# Estimates from a network trained on simulations for materials that may not exist (not first-principles results)

Crystal & Method & Unrelaxed work of adhesion [J/m2] \\
\hline
gold(110)/zirconium disulfide monolayer & ML-r2SCAN+rVV10 & 0.82 \\
monolayer α-In2Se3 (octahedral In down) on Al(110) & ML-r2SCAN+rVV10 & 1.70 \\
monolayer SnS on 1T-TaS2 & ML-r2SCAN+rVV10 & 0.38 \\
nickel ditelluride/h-BN monolayer & ML-r2SCAN+rVV10 & 0.25 \\
rhodium(111)/lead iodide monolayer & ML-r2SCAN+rVV10 & 0.70 \\
monolayer PdSe2 on VS2 & ML-r2SCAN+rVV10 & 0.30 \\
niobium nitride (100)/MoSi2N4 monolayer & ML-r2SCAN+rVV10 & 0.66 \\
monolayer MoSi2N4 on Rh(111) & ML-r2SCAN+rVV10 & 0.55 \\
antimony(0001)/MoSSe monolayer (S side down) & ML-r2SCAN+rVV10 & 0.26 \\
zirconium silicon telluride/bismuth telluride monolayer & ML-r2SCAN+rVV10 & 0.27 \\
palladium(100)/tin monosulfide monolayer & ML-r2SCAN+rVV10 & 2.48 \\
Td-MoTe2/zirconium triselenide monolayer & ML-r2SCAN+rVV10 & 0.31 \\